Tl (0001)/1L MoSSe (S side down) contact by ML-r²SCAN+rVV10 → unrelaxed work of separation 0.53 J/m²
ZrTe₂/1L GeS contact by ML-r²SCAN+rVV10 → unrelaxed work of separation 0.28 J/m²
Ni (111)/1L MoSi₂N₄ contact by ML-r²SCAN+rVV10 → unrelaxed work of separation 0.52 J/m²
RuO₂ (110)/1L MoSe₂ contact by ML-r²SCAN+rVV10 → unrelaxed work of separation 0.42 J/m²
Pb (100)/1L WSi₂N₄ contact by ML-r²SCAN+rVV10 → unrelaxed work of separation 0.28 J/m²
Bi (0001)/1L InSe contact by ML-r²SCAN+rVV10 → unrelaxed work of separation 0.25 J/m²
VTe₂/1L α-In₂Se₃ (octahedral In down) contact by ML-r²SCAN+rVV10 → unrelaxed work of separation 0.26 J/m²
Ti₃C₂Cl₂/1L ZrS₂ contact by ML-r²SCAN+rVV10 → unrelaxed work of separation 0.25 J/m²